Sc4GeS3 [Pmmm, no. 47]; ML-r2SCAN+rVV10; estimated band gap: 0.00 eV
DyVO4 [I41/amd]; ML-HSE06 (remark: 4f levels left out); estimated band gap: 4.55 eV
SrCaGe(001) (Pnma) with a CaF2(111) (Fm-3m) overlayer; ML-r2SCAN+rVV10 with HSE06 band edges; valence offset (film less substrate): -7.05 eV
P63/mmc Ti2AlN(0001) on Pmc21 ScAlN2(010) [wurtzite (10-10)]; ML-r2SCAN+rVV10 (remark: this method failed a lab check); work of separation: 3.05 J/m²
In(001)–monolayer Bi2Te3 interface; ML-r2SCAN+rVV10; unrelaxed work of separation: 0.42 J/m²
KSbO3/SrxPb1−xHfO3 (x = 0.5) interface, strained to Ba0.5Ca0.5ZrO3 (001); an ML model of a dielectric-dependent hybrid + spin-orbit coupling (remark: this method failed a lab check); hole barrier from the first layer into the second: -0.98 eV
LuGa3OF4 [P2_13, no. 198]; ML-r2SCAN; mean electron effective mass: 0.94 electron masses
Ru2CrSi [P4/mmm]; ML-r2SCAN; formation energy: -0.41 eV per atom
Sc6PTe3S2 [C2/m, no. 12]; ML-r2SCAN; formation energy: -1.68 eV per atom
platinum containing dissolved tungsten at 850 kelvin; ML-r2SCAN; free energy of segregation to grain boundaries: -0.02 eV
RaNbO2N [R-3m]; ML-r2SCAN; formation energy: -2.41 eV per atom
Os(0001) on top of M′-fergusonite-type YTaO4(−111); ML-r2SCAN+rVV10 (remark: this method failed a lab check); work of separation: 1.30 J/m²
PbSnxTi1−xO3 (x = 0.5)/NaTaxSb1−xO3 (x = 0.5) interface, strained to PbZr0.25Ti0.75O3 (001); an ML model of a dielectric-dependent hybrid + spin-orbit coupling (remark: this method failed a lab check); hole barrier from the first layer into the second: 1.25 eV
ordered Hg0.25Zn0.75Te [Pm, no. 6]; ML-r2SCAN+rVV10; mean electron effective mass: 0.098 electron masses
monolayer GeS on TaS2; ML-r2SCAN+rVV10 with HSE06 band edges (remark: this method failed a lab check); electron barrier: 2.23 eV
Pt3Sn(111) on top of calcite-type MgCO3(10−14); ML-r2SCAN+rVV10 (remark: this method failed a lab check); work of separation: 0.50 J/m²
Nd3Si6N11 [P4bm, no. 100], point defect In_Si; an ML model of the study of a defect (r2SCAN, against HSE06's band edges, with one trapped carrier's self-interaction removed) (remark: further charges may be stable); defect's formation energy in mid-gap, under the growth that favours it: 2.08 eV
K4Ba3Ag6Ge5Te6Se12 [P1, no. 1]; ML-r2SCAN+rVV10; hole mass: 0.71 m_e
SrAg2GeSe2S2 [Fmm2]; ML-r2SCAN+rVV10; mean electron effective mass: 0.221 electron masses
YHfGe [Pnma, no. 62]; ML-r2SCAN; estimated band gap: 0.00 eV
RbCu2VS4 [Ama2, no. 40], point defect Si_V, in the growth that favours it most; ML-r2SCAN with HSE06 band edges (remark: further charges may be stable); formation energy with Fermi level in mid gap: 0.43 eV
Cu(001) on top of In2O3(110) (bixbyite type); ML-r2SCAN+rVV10 with HSE06 band edges; electron barrier: -0.06 eV
NiSeO4 [Pnma, no. 62]; ML-r2SCAN; electronic permittivity: 3.58
Pt in Al at 900 K; ML-r2SCAN; free energy of segregation to grain boundaries: -0.55 eV
Al2ZrO5 [P2/m]; ML-r2SCAN; estimated band gap: 3.95 eV
Ag2Y2Te3Se [R-3m, no. 166]; ML-GW (G0W0@r2SCAN); estimated band gap: 1.80 eV
amorphous Si22Se78; an ML model of a learned potential; density: 3.39 g/cm³
YCuO2 [P6_3/mmc, no. 194], point defect Y_i; ML-r2SCAN with HSE06 band edges (remark: further charges may be stable); transition level above valence band (+1/0): 2.47 eV
Na2NiSiO4 [Pmn2_1, no. 31], point defect V_O (q = 0), O-rich; ML-r2SCAN; formation energy: 5.35 eV
HgxCd1−xTe (x = 0.5625)/CdTe interface, strained to In0.6875Al0.3125Sb (001); ML-HSE06 + spin-orbit coupling (remark: this method failed a lab check); hole barrier from the first layer into the second: 0.28 eV
monolayer WSSe (S side down) on NiSi2(110); ML-r2SCAN+rVV10; unrelaxed work of separation: 0.36 J/m²
Fe [P6_3/mmc, no. 194], dilute limit of Ti doping; ML-r2SCAN; heat of solution from its element: -0.54 eV